Surrogate-model predictions

Formula & Functional & Remark & Work of separation [J/m²] \\
\hline
Fd-3m Fe3O4(100) on C2/c Li3TaO4(001) & ML-predicted r2SCAN+rVV10 & this method failed a lab check: work of separation & 1.96 \\
Fm-3m Fe3Si(110) on Pbca PdSe2(001) & ML-predicted r2SCAN+rVV10 & this method failed a lab check: work of separation & 1.86 \\
hexagonal Tm (0001) on top of cubic ErSb (100) & ML-predicted r2SCAN+rVV10 & - & 2.07 \\
hexagonal Zr5Ge3 (0001) on top of trigonal BaMg2Sb2 (0001) & ML-predicted r2SCAN+rVV10 & this method failed a lab check: work of separation & 2.31 \\
Pt(111) on Ti2N(101) (anti-rutile structure) & ML-predicted r2SCAN+rVV10 & this method has passed no lab check, and failed one on pairs that react & 4.55 \\
fluorite-type PrH2 (110) on top of CrB-type TaB (001) & ML-predicted r2SCAN+rVV10 & - & 2.35 \\
delafossite PtCoO2 (11-20) on top of hexagonal Mo2GaC (10-12) & ML-predicted r2SCAN+rVV10 & - & 2.82 \\
W (110) bonded to CrB-type YSi (010) & ML-predicted r2SCAN+rVV10 & this method has passed no lab check, and failed one on pairs that react & 2.66 \\
Pca21 HfO2(110) on Pm-3m K3OI(100) & ML-predicted r2SCAN+rVV10 & - & 1.95 \\
Pnma Ir2Si(100) on P-6m2 NbN(10-11) & ML-predicted r2SCAN+rVV10 & - & 4.94 \\
tetragonal NbPd3 (101) on top of orthorhombic Ru2Si (100) & ML-predicted r2SCAN+rVV10 & - & 5.98 \\
rhombohedral Ni3Se2 (01-12) on top of fcc Cu (100) & ML-predicted r2SCAN+rVV10 & - & 1.52 \\
P63mc Ru7B3(10-10) on P6/mmm ThNi2(10-10) & ML-predicted r2SCAN+rVV10 & - & 4.55 \\
hexagonal NbSe2 (0001) on top of tetragonal Cs2HgO2 (001) & ML-predicted r2SCAN+rVV10 & this method failed a lab check: work of separation & 0.36 \\
P21/c Ca3WO6(001) on I-42d ZnCN2(100) & ML-predicted r2SCAN+rVV10 & - & 0.89 \\
hexagonal TaS2 (0001) on top of rock-salt NiO (100) & ML-predicted r2SCAN+rVV10 & this method failed a lab check: work of separation & 1.02 \\
cubic BaNbO3 (110) on top of orthorhombic BiInO3 (010) & ML-predicted r2SCAN+rVV10 & this method failed a lab check: work of separation & 2.59 \\
tetragonal V3B2 (201) on top of orthorhombic Sc2Te3 (001) & ML-predicted r2SCAN+rVV10 & this method failed a lab check: work of separation & 1.79 \\
hexagonal Co (10-11) on top of L21 Co2FeAl (110) & ML-predicted r2SCAN+rVV10 & - & 4.92 \\
CuPd (110) bonded to litharge-type PbO (001) & ML-predicted r2SCAN+rVV10 & this method failed a lab check: a work of adhesion's change between two substrates & 1.14 \\
P63/mmc V2AlC(10-10) on P-3m1 BaMg2As2(0001) & ML-predicted r2SCAN+rVV10 & this method failed a lab check: work of separation & 0.91 \\
I4/mmm HfH2(112) on Pmn21 Ag3PS4(010) & ML-predicted r2SCAN+rVV10 & this method failed a lab check: work of separation & 1.35 \\
NiAs-type RhTe (10-10) on top of fcc Pt (100) & ML-predicted r2SCAN+rVV10 & - & 2.39 \\
Ca (001) bonded to bixbyite-type Sc2O3 (110) & ML-predicted r2SCAN+rVV10 & this method failed a lab check: a work of adhesion's change between two substrates & 1.2 \\